Neural-network predictions for materials that may not exist (not first-principles results)

an ML model of the study of a defect (r²SCAN, against HSE06's band edges, with one trapped carrier's self-interaction removed) run on K4BeP2 (R-3m), Si on P's site (remark: further charges may be stable) finished: defect formation energy E_f (EF at midgap, most favorable chemical potentials) = 1.12 eV
ML-r²SCAN+rVV10 with HSE06 band edges run on Li2GeSe2S (Cmc21), Li vacancy, in the growth that favours it most (remark: further charges may be stable) finished: defect formation energy E^f for a mid-gap Fermi level = 0.60 eV
an ML model of the study of a defect (r²SCAN, against HSE06's band edges) run on CdTe (P63mc), interstitial Ni (remark: further charges may be stable) finished: defect formation energy E_f (EF at midgap, most favorable chemical potentials) = 1.64 eV
an ML model of the study of a defect (r²SCAN, against HSE06's band edges) run on tetragonal As₁₆B₂Be₇Si₇ (P-4), H interstitial defect (remark: further charges may be stable) finished: defect formation energy E_f (EF at midgap, most favorable chemical potentials) = 2.02 eV
an ML model of the study of a defect (r²SCAN+rVV10, against HSE06's band edges) run on cubic AlSb₈Sc₇ (F-43m), Cr dopant on a Sc site (remark: further charges may be stable) finished: defect formation energy E_f (EF at midgap, most favorable chemical potentials) = 0.87 eV
ML-r²SCAN with HSE06 band edges run on triclinic As₂Mg₂O₅ (P-1), O monovacancy, at the allowed chemical potentials that minimize its formation energy (remark: further charges may be stable) finished: defect formation energy E^f for a mid-gap Fermi level = 1.97 eV
an ML model of the study of a defect (r²SCAN+rVV10, against HSE06's band edges) run on monoclinic AgBiCd₂S₂Se₂ (Cm), H interstitial defect (remark: further charges may be stable) finished: defect formation energy E_f (EF at midgap, most favorable chemical potentials) = 1.07 eV
ML-r²SCAN+rVV10 with HSE06 band edges run on tetragonal BeMgTe₂ (I-42d), Be monovacancy, at the allowed chemical potentials that minimize its formation energy (remark: further charges may be stable) finished: defect formation energy E^f for a mid-gap Fermi level = 0.70 eV